ML-r²SCAN+rVV10 with HSE06 band edges gives Pbcn Mo2C(101) on Pnma Bi2S3(100) (remark: this method failed a lab check) a Schottky barrier to the conduction band of 0.1 eV.
ML-r²SCAN+rVV10 predicts that a Fm-3m NaCl(110)/Pn-3m SiC2N4(100) junction, coincidence cell 2 (remark: this method failed a lab check) has an ideal work of separation (W_sep) of 0.6 J/m^2.
ML-r2SCAN meta-GGA gives non-crystalline Fe–Al–Hf (67 at.% Fe, 26 at.% Al and 7 at.% Hf) (remark: a learned potential made the glass) a mass per unit volume of 7.1 g/cm³.
ML-r²SCAN+rVV10 gives amorphous B81H19 at 2.332 g/cm³ (remark: a learned potential made the glass) an elastic modulus (E) of 346 GPa.
ML-r²SCAN+rVV10 predicts that Sn3Rb4Te6S6 (#1) (T/K = 300) has a lattice contribution to thermal conductivity in the isotopically pure limit of 0.30 W/m-K.
ML-r2SCAN meta-GGA gives the (21-1) facet of AcY7O12 (#15) (from the bulk band edges) a VBM depth below vacuum of 5.8 eV.
ML-r2SCAN meta-GGA predicts that Zr–Si–Te–Se glass (25 at.% Zr, 5 at.% Si, 12 at.% Te and 58 at.% Se) (remark: a learned potential made the glass) has a static dielectric constant of 17.
ML-r2SCAN meta-GGA predicts that the (102) facet of BeAg2SiSe4 (#121) (from the bulk band edges) has a VBM depth below vacuum of 5.6 eV.
ML-r²SCAN+U gives Zr8CoNi15O32 (#12) a B_0 of 180 GPa.
ML-r2SCAN meta-GGA predicts that the (001) surface of Ca3Ga2O6 (I4/mmm) has a VBM depth below vacuum of 4.8 eV.
ML-HSE06 with spin–orbit coupling predicts that an InAs/In0.25Al0.75As0.875Sb0.125 heterostructure, (001) orientation, at the in-plane lattice constant of GaSb (remark: this method failed a lab check) has a ΔE_c (In0.25Al0.75As0.875Sb0.125 relative to InAs) of 0.9 eV.
ML-r2SCAN meta-GGA predicts that SnAgZnMg2Ge (#160) has a formation energy from the elements of -0.1 eV/atom.
ML-r2SCAN meta-GGA gives Sn9Sc3Te3As7 (#187) a formation energy from the elements of -0.4 eV/atom.
ML-r2SCAN meta-GGA gives BiInFe2ZrLa (#43) a modulus of elasticity in shear of 38 GPa.
ML-r2SCAN meta-GGA predicts that the (001) surface of Ti5Se (C2/m) has a surface energy σ of 1.2 J/m^2.
ML-r²SCAN+rVV10 with HSE06 band edges gives Fm-3m PbSe(110) covered by P4_2/mnm ZnF2(110), coincidence cell 3 a ΔE_v (ZnF2 relative to PbSe) of -4.6 eV.
ML-HSE06 hybrid DFT gives AsN2H (#19) a high-frequency dielectric constant of 4.0.
an ML model of a learned potential predicts that amorphous Si70Al21Ta9 oxide has a density (d) of 2.7 g/cm³.
ML-r2SCAN meta-GGA gives Al2CaSi2O8 (#4) a formation energy from the elements of -3.2 eV/atom.
an ML model of a dielectric-dependent hybrid with spin–orbit coupling gives a LaGaO3/Sr0.5Ba0.5TiO3 heterostructure, (001) orientation, at the in-plane lattice constant of SrTiO3 (remark: this method failed a lab check) a ΔE_v (LaGaO3 relative to Ba0.5Sr0.5TiO3) of -0.4 eV.
ML-r²SCAN+rVV10 with HSE06 band edges gives P41212 Ti5Si4(001) on P63/mmc SrCuAs(10-10) (remark: this method failed a lab check) a Schottky barrier to the conduction band of 0.6 eV.
ML-r2SCAN meta-GGA gives the (103) facet of HgAu7 (#139) an E_vac − E_F of 4.9 eV.
ML-r²SCAN+rVV10 with HSE06 band edges gives the Td-MoTe2/monolayer SnO contact (remark: this method failed a lab check) a Schottky barrier to the conduction band of 2.5 eV.
ML-r²SCAN with HSE06's shift gives amorphous Te13Sb87 (remark: a learned potential made the glass; this method failed a lab check) a predicted Tauc gap of 0.3 eV.